- V5Ga4Fe5Co5W5 (space group Pm, #6): ML-DFT (r2SCAN) cell volume per atom 12.8 Å3/atom
- Hf16Co24Ni3Rh21 (space group P-62m, #189): ML-DFT (r2SCAN) cell volume per atom 14.1 Å3/atom
- Sr6Ge5Au2N6 (space group P21/m): ML-DFT (r2SCAN) cell volume per atom 19.9 Å3/atom
- YNiRuP2 (space group I-4m2, #119): ML-DFT (r2SCAN) cell volume per atom 14.8 Å3/atom
- Sc6CuIn5 (space group Cmmm, #65): ML-DFT (r2SCAN) cell volume per atom 21.6 Å3/atom
- Ba7Ga3Fe7CoAg28 (space group P6/mmm, #191): ML-DFT (PBEsol) cell volume per atom 20.6 Å3/atom
- Ti2Bi4Zn3 (space group P-3m1, #164): ML-DFT (r2SCAN) cell volume per atom 24.2 Å3/atom
- AgCa3Al4Se8 (space group P1, #1): ML-r2SCAN+rVV10 cell volume per atom 25.0 Å3/atom